Surrogate-model predictions

According to estimated r2SCAN+rVV10, Fm-3m Pb(111) on C2/m TiO(20-1) has a work of separation (WoS) of 1.38 J/m².
According to estimated r2SCAN+rVV10, Fd-3m Ge(111) on an I4/mmm Ba2HfS4(001) substrate has a work of separation (WoS) of 0.77 J/m².
According to estimated r2SCAN+rVV10, Cmcm ScGe2(010) on a P4/nmm LaSF(101) substrate (remark: this method failed a lab check: work of separation) has a work of separation (WoS) of 1.36 J/m².
At the estimated r2SCAN+rVV10 level, Fm-3m ScAs(100) on a P4/nmm ZrSiSe(001) substrate shows a work of separation (WoS) of 0.37 J/m².
According to estimated r2SCAN+rVV10, F-43m ZnS(110) on a P2/c YTaO4(001) substrate has a work of separation (WoS) of 0.67 J/m².
At the estimated r2SCAN+rVV10 level, Pnnm NiSb2(010) on an I4/m Hf5Te4(110) substrate shows a work of separation (WoS) of 1.02 J/m².
According to estimated r2SCAN+rVV10, C2/m TaAs2(10-1) on a R-3m Ti5Al2C3(0001) substrate has a work of separation (WoS) of 3.38 J/m².
At the estimated r2SCAN+rVV10 level, P6_3/mmc NiSb(10-10) on a P6_3/mmc Ti3AlC2(0001) substrate shows a work of separation (WoS) of 3 J/m².
According to estimated r2SCAN+rVV10, Co(0001) on NbC(110) (rock salt structure) (remark: this method has passed no lab check, and failed one on pairs that react) has an interfacial cleavage energy of 4.26 J/m².
According to estimated r2SCAN+rVV10, P63/mmc Ho(10-10) on Pnma Co2Si(101) has a work of separation (WoS) of 4.04 J/m².
According to estimated r2SCAN+rVV10, C2/m CoGe(001) on a Fm-3m Al(100) substrate has a work of separation (WoS) of 3.53 J/m².
At the estimated r2SCAN+rVV10 level, Pn-3m Cu2O(110) on an Imma BaPbO3(001) substrate shows a work of separation (WoS) of 1.69 J/m².
According to estimated r2SCAN+rVV10, Fm-3m TaC(100) on a P-4m2 InGaSb2(100) [zincblende (110)] substrate (remark: this method failed a lab check: work of separation) has a work of separation (WoS) of 0.8 J/m².
At the estimated r2SCAN+rVV10 level, Pnma SnS(100) on an I-42d AgAlTe2(110) substrate shows a work of separation (WoS) of 0.24 J/m².
At the estimated r2SCAN+rVV10 level, P63/mmc Re(0001) on P63/mmc NbSe2(0001) shows a work of separation (WoS) of 1.97 J/m².
At the estimated r2SCAN+rVV10 level, R-3 CaPdF6(01-12) on a Pnnm OsP2(001) substrate shows a work of separation (WoS) of 3.01 J/m².
According to estimated r2SCAN+rVV10, Pm-3m NdHg(100) on a Fm-3m Ca(110) substrate has a work of separation (WoS) of 1.69 J/m².
According to estimated r2SCAN+rVV10, Fm-3m NiSi2(111) on an Im-3m V(110) substrate has a work of separation (WoS) of 3.91 J/m².
According to estimated r2SCAN+rVV10, Nb(110) on ZrSi(210) (FeB structure) (remark: this method has passed no lab check, and failed one on pairs that react) has an interfacial cleavage energy of 3.58 J/m².
According to estimated r2SCAN+rVV10, I4_1md NbP(101) on a Pmmn Ag3Sn(001) substrate has a work of separation (WoS) of 2.05 J/m².
At the estimated r2SCAN+rVV10 level, Pnnm CaBr2(100) on P2/c YTaO4(11-1) shows a work of separation (WoS) of 0.54 J/m².
According to estimated r2SCAN+rVV10, Pnnm OsSb2(110) on a Pnma GdGaO3(001) substrate has a work of separation (WoS) of 0.66 J/m².
According to estimated r2SCAN+rVV10, Im-3m Ta(110) on Pnma SrZrO3(010) (remark: this method failed a lab check: work of separation) has a work of separation (WoS) of 1.95 J/m².
At the estimated r2SCAN+rVV10 level, P6_3/mmc ZrNi3(0001) on a Fd-3m LaRh2(111) substrate shows a work of separation (WoS) of 3.43 J/m².